# Machine-learning estimates (not first-principles results)

ML-RPBE predicts that the (011) surface of WMnFe (Imma) has a RPBE-calculated hydrogen adsorption energy ΔE_H* of -0.73 eV.
an ML model of the study of adsorption in HSE06 (starting from r2SCAN's structures) predicts that the (10-11) Ca9Mn2Cu5Ni2Sn9 surface (R-3m) has an E_ads(H) from HSE06 of -0.66 eV.
ML-r²SCAN predicts that a (0001) slab of hafnium tantalum carbide (HfTa3C2) (P-3m1) has an adsorption energy E_ads of O at the r2SCAN level of -3.14 eV.
an ML model of the study of adsorption in HSE06+D4 (starting from r2SCAN's structures) predicts that the (001) intermetallic MgAu3Zn surface (Pnma) has a CO adsorption energy (HSE06+D4) of -0.43 eV.
ML-RPBE gives the (001) surface of Dy4Se3V (Pmm2) a RPBE-calculated nitrogen adsorption energy ΔE_N* of -1.39 eV.
ML-r²SCAN gives a (10-12) slab of tantalum tin boride (Ta2SnB) (P63/mmc) a NH3 adsorption energy using the regularized-restored SCAN (r²SCAN) functional of -1.41 eV.
ML-r²SCAN predicts that the (11-22) surface of NbFe6Ge6 (P6/mmm) has an adsorption energy E_ads of C at the r2SCAN level of 2.01 eV.
ML-r²SCAN predicts that the (102) Ga2Fe3CoCu6C4 surface (Pmc21) has an adsorption energy E_ads of F at the r2SCAN level of -1.00 eV.